{"formula": "Ga3 Rh1", "sg": "Im-3", "xc": "ML-r2SCAN", "formation energy [eV per atom]": -0.42}
{"formula": "Lu4HfGe2O12", "sg": "Cm", "xc": "ML-HSE06", "formation energy [eV per atom]": -3.07}